{"compound": "La5Sr5Cu2", "space_group": "C2/m", "method": "ML-r²SCAN", "resistivity–mean free path product along the worst axis [×10⁻¹⁶ Ω m²]": 57}
{"compound": "Sc6Rh5Sn", "space_group": "Immm", "method": "ML-r²SCAN", "resistivity–mean free path product along the worst axis [×10⁻¹⁶ Ω m²]": 19.6}
{"compound": "MnNiB5Sb5Ir4W4", "space_group": "P3m1", "method": "ML-r²SCAN", "resistivity–mean free path product along the worst axis [×10⁻¹⁶ Ω m²]": 64}
{"compound": "Ca2RuPtS", "space_group": "P4/mmm", "method": "ML-r²SCAN", "resistivity–mean free path product along the worst axis [×10⁻¹⁶ Ω m²]": 55}
{"compound": "Pr3Al2Si4", "space_group": "C2/m", "method": "ML-r²SCAN", "resistivity–mean free path product along the worst axis [×10⁻¹⁶ Ω m²]": 25.7}
{"compound": "Al6In6AgSn6", "space_group": "I4mm", "method": "ML-r²SCAN", "resistivity–mean free path product along the worst axis [×10⁻¹⁶ Ω m²]": 19.4}
{"compound": "Sr4GaFePdPt3", "space_group": "P4mm", "method": "ML-r²SCAN", "resistivity–mean free path product along the worst axis [×10⁻¹⁶ Ω m²]": 84}
{"compound": "CaIrPdSi2", "space_group": "I-4m2", "method": "ML-r²SCAN", "resistivity–mean free path product along the worst axis [×10⁻¹⁶ Ω m²]": 16.0}
{"compound": "Ti4CrNb3", "space_group": "I4/mmm", "method": "ML-r²SCAN", "resistivity–mean free path product along the worst axis [×10⁻¹⁶ Ω m²]": 12.9}
{"compound": "GaTa3N2", "space_group": "P6_3/mmc", "method": "ML-r²SCAN", "resistivity–mean free path product along the worst axis [×10⁻¹⁶ Ω m²]": 49.4}
{"compound": "Y10Zn15Os2Ru3", "space_group": "Imm2", "method": "ML-r²SCAN", "resistivity–mean free path product along the worst axis [×10⁻¹⁶ Ω m²]": 48.9}
{"compound": "Fe2Rh4InGa", "space_group": "R-3m", "method": "ML-r²SCAN", "resistivity–mean free path product along the worst axis [×10⁻¹⁶ Ω m²]": 18.4}
{"compound": "Ca3La3Te8Pd2", "space_group": "P4/nmm", "method": "ML-r²SCAN+rVV10", "resistivity–mean free path product along the worst axis [×10⁻¹⁶ Ω m²]": 539}
{"compound": "TiLa3Mn4", "space_group": "P4/mmm", "method": "ML-r²SCAN", "resistivity–mean free path product along the worst axis [×10⁻¹⁶ Ω m²]": 41.0}
{"compound": "PdBi2", "space_group": "C2/m", "method": "ML-r²SCAN", "resistivity–mean free path product along the worst axis [×10⁻¹⁶ Ω m²]": 21.8}
{"compound": "TaNi2Sn2Pt9", "space_group": "P4/mmm", "method": "ML-r²SCAN", "resistivity–mean free path product along the worst axis [×10⁻¹⁶ Ω m²]": 42.3}